Output of a DFT surrogate for possibly hypothetical materials (not calculations):

Formula, Space group, Theory, max. thickness-shear k² [%]
Cu4TiTe4, I-42m, ML-r2SCAN, 0
Mg2NbVO6, R3, ML-r2SCAN+U and HSE06, 4
Ca2TaVO6, R3, ML-r2SCAN+U and HSE06, 5
Li2CoCO4, Pna2_1, ML-r2SCAN+U and HSE06, 3
TlGeCl3, R3m, ML-r2SCAN+rVV10 and r2SCAN, 13
Sm3WO7, C222_1, ML-r2SCAN+U and HSE06, 0
AgCoPS4, Pc, ML-r2SCAN, 1
Al7In8GaSb16, I-42d, ML-r2SCAN+rVV10 and r2SCAN, 0
AgCd2AlSe4, I-42m, ML-r2SCAN+rVV10 and r2SCAN, 4
Al2Ge2O7, P1, ML-r2SCAN and HSE06, 4
NiGa2Se4, P-42m, ML-r2SCAN and PBEsol+U, 0
Ag2MgSnSe4, I-42m, ML-r2SCAN+rVV10 and r2SCAN, 3
HfNb(AsO4)3, R3c, ML-r2SCAN, 0
SnAl4S7, Pmn21, ML-r2SCAN, 2
MnIn2SnO6, R3, ML-PBEsol+U, 1
K7NiN2ClO12, P312, ML-r2SCAN, 1
AgBi5Se8, F-43m, ML-r2SCAN+rVV10 and r2SCAN, 0
TeOF2, P21, ML-r2SCAN+rVV10 and r2SCAN, 21
BeSi4Ag8Hg3S16, I-42m, ML-r2SCAN, 8
NaDyNiWO6, P2_1, ML-r2SCAN+U and HSE06, 2
Cs6Zn4CuNiF18, I-4, ML-r2SCAN+U and HSE06, 1
Li2Ge5PdO10, Pca2_1, ML-r2SCAN+U and HSE06, 2
AgMgAsS4, Pc, ML-r2SCAN, 3
SrMg2Al2N4, Cm, ML-r2SCAN, 2
ScNbPd2Sn2, R3m, ML-r2SCAN, 0
Cd2OS, Pmn21, ML-r2SCAN+rVV10 and r2SCAN, 17
Cs3Co2F7, C2, ML-r2SCAN+U and HSE06, 0
Si3As4, P-43m, ML-r2SCAN, 1
La2Ge2Se7, P1, ML-r2SCAN and HSE06, 7
TaNbAg6Se8, P-4m2, ML-r2SCAN+rVV10 and r2SCAN, 1
SnB4Se7, Pmn21, ML-r2SCAN, 1